Estimates from a network trained on simulations for known or invented materials (not calculations).

ML-DFT (r2SCAN) gives Cr6GaAl [Pm-3] a mean phonon frequency of 199 cm-1.
ML-DFT (r2SCAN) gives In3CuP2S2 [P-4m2] a mean phonon frequency of 193 cm-1.
ML-r²SCAN+rVV10 predicts that Zn2CdPd2PtF18 [P-1] has a mean phonon frequency of 297 cm-1.
ML-r²SCAN+rVV10 gives Ba3Sr3La3Cu3Se7S6 [Cmcm] a mean phonon frequency of 139 cm-1.